Approximate values: calculated results with some random noise added.

Our approximate DFT (r2SCAN) estimate of the ΔE_seg (Si0.75Ge0.25 bulk → interface) for Sn in place of Ge or Si at the interface of Si on Si0.75Ge0.25(001) (1.66×10¹⁴ per cm²) (remark: the alloy is an ordered stand-in) is about 0.00 eV.
Applied to Na as an interstitial at the interface of Ge on Si0.25Ge0.75(001) (1.59×10¹⁴ per cm²) (remark: the alloy is an ordered stand-in), approximate hybrid DFT (HSE06) gives the ΔE_seg (Si0.25Ge0.75 bulk → interface) as 0.1 eV.
The ΔE_seg (Si0.5Ge0.5 bulk → interface) that approximate DFT (r2SCAN) assigns to Tl_Ge or Tl_Si at the Si0.5Ge0.5/Si(001) interface (sheet concentration of 0.84×10¹⁴ atoms/cm²) (remark: the alloy is an ordered stand-in) is 0.06 eV.
We consider a substitutional Mg impurity (Ge or Si site) at the Ge-on-Si(110) interface (sheet concentration of 1.59×10¹⁴ atoms/cm²), for which the approximate hybrid DFT (HSE06) ΔE_seg (bulk Si → interface) is -1.02 eV.
